amorphous Hf62H28B10 at 2.093 g/cm³ by ML-r²SCAN+rVV10 (remark: a learned potential made the glass) -> Young's modulus 116 GPa
monoclinic Na2CdSiSe2S2 (C2) by ML-r²SCAN+rVV10 -> CBM effective mass 0.29 m0
trivanadium silicide/F-terminated diamond(001) contact by ML-r²SCAN with HSE06 band edges (remark: this method failed a lab check) -> Schottky barrier height for electrons 0.77 eV
cubic SrCaHfSnO6(221) surface (F-43m), from the bulk band edges by ML-r2SCAN -> ionisation energy 5.93 eV